{"formula": "K3LiHf2S6", "sg": "C2/m", "case": "(20-1) surface, from the bulk band edges", "xc": "ML-r²SCAN", "IP [eV]": 4.44}
{"formula": "film of Al (111) [Fm3̄m] on PbF₂ (110) [Fm3̄m]", "xc": "ML-r²SCAN+rVV10", "remark": "this method failed a lab check", "work of separation W_sep [J/m²]": 0.74}
{"formula": "InGaAs₂ (001) contacted by NiGe", "xc": "ML-r²SCAN", "specific interfacial energy [J/m²]": 1.09}
{"formula": "melt-quenched amorphous B₁₂N₂₀O₆₈ (at.%, 2.652 g/cc)", "xc": "ML-r²SCAN+rVV10", "remark": "a learned potential made the glass", "E_form [eV per atom]": -0.80}